Surrogate-model predictions

compound; space group; case; theory; remark; result
monoclinic ZrO2; -; Ba substitutional on Zr neighboring an Y substitutional on Zr; surrogate HSE; shallow levels aren't counted; transition level above valence band (+2/+1) 0.31 eV
low quartz (SiO2); -; Ga substitutional on Si neighboring interstitial H; ML-predicted HSE; shallow levels aren't counted; transition level above valence band (+1/0) 0.23 eV
4H-SiC; -; Al substitutional on Si neighboring a Ta substitutional on Si; ML-estimated HSE; shallow levels aren't counted; transition level above valence band (0/-1) 2.75 eV
ordered Hf0.5Zr0.5O2; Pc, #7; Si substitutional on Hf neighboring a Zn substitutional on Zr, ordered alloy structure; estimated HSE; shallow levels aren't counted; transition level above valence band (+2/+1) 0.43 eV